At the ML-DD-RSH-CAM level, boron on the sulfur site in La1 S3 (P-42$_{1}$m, tetragonal) (remark: further charges may be stable) shows a transition level ε(-1/0) measured down from the CBM of 1.10 eV.
According to ML-r²SCAN, Ga12 Ir4 Pt1 (Im-3m, cubic) has an average imaginary part of the interband relative permittivity (800–2500 nm) of 39.7.
According to ML-r²SCAN+U shifted to the HSE06 gap, Ba1 F6 Mn2 (P-31m, trigonal) has a 589 nm absorption coefficient due to k-conserving transitions of 0.0 per μm.
At the ML-r²SCAN+rVV10 with HSE06 band edges level, Pnnm FeSe2(101) on P42/mnm TiO2(100) shows a ΔE$_{c}$ (film relative to the substrate) of 0.83 eV.
According to ML-r²SCAN+rVV10, Pm-3m LaPb3(100) on Cmcm TlI(010) has a closest atomic contact across the interface of 3.25 Å.
At the ML-r²SCAN level, F1 Mg1 Sb1 Sr1 (R-3m, rhombohedral) shows a cohesive energy of 3.84 eV/atom.
According to ML-r²SCAN+rVV10 with HSE06 band edges, Fm-3m Ac(100) on Pnma SrCaSn(001) (remark: this method failed a lab check) has a p-type barrier height of 0.37 eV.
At the ML-r²SCAN+rVV10 level, La2 Mn1 Se7 Y2 (Cm, monoclinic) shows a maximum spin moment within an atomic sphere of 4.35 μ_B.